compound	symmetry	functional	result
Y6Zn2SiNi2Ag2	P4/mmm	ML-DFT-r2SCAN	plasma frequency 3.74 eV
Sc4CoAl3	P4/mmm	ML-DFT-r2SCAN	plasma frequency 3.20 eV
Ca3Ga2Ge3	Cmcm	ML-DFT-r2SCAN	plasma frequency 2.36 eV
Hf5V2NiTe5	Pnma	ML-DFT-r2SCAN	plasma frequency 1.62 eV
Sr2GaSi	P3m1	ML-DFT-r2SCAN	plasma frequency 2.35 eV
Mg2AuAl	Cmcm	ML-DFT-r2SCAN	plasma frequency 5.67 eV
TiMnCoPt	Pmmm	ML-DFT-r2SCAN	plasma frequency 4.33 eV
Ba2Ga3Ge	Fmmm	ML-DFT-r2SCAN	plasma energy in r2SCAN 1.69 eV
Y4FeGeAsPt7	P-3m1	ML-DFT-r2SCAN	plasma frequency 2.78 eV
Zr2Ir5Ga	Pbam	ML-DFT-r2SCAN	plasma frequency 2.91 eV
Mg2Ir5GdB2	P4/mbm	ML-DFT-r2SCAN	plasma frequency 4.03 eV
Mn4AlSiC2	P-42m	ML-DFT-r2SCAN	plasma frequency 2.63 eV
NbIr2Pt	P4/mmm	ML-DFT-r2SCAN	plasma frequency 4.97 eV
V2Ni3Pt	Pmm2	ML-DFT-r2SCAN	plasma frequency 3.70 eV
GaFe8	I4/mmm	ML-DFT-r2SCAN	plasma frequency 5.39 eV
Ca2BiC	C2/m	ML-r2SCAN+rVV10	plasma frequency 3.79 eV